monoclinic Mg2TeS (Cm), Te-on-S antisite (Te(S)); ML-r2SCAN+rVV10 with HSE06 band edges (remark: further charges may be stable); donor ionization energy (+/0) 2.93 eV
orthorhombic HgMn3Se4 (Pmn2_1), Ag on the Mn site (Ag(Mn)); ML-DD-RSH-CAM (remark: further charges may be stable); donor ionization energy (+/0) 1.83 eV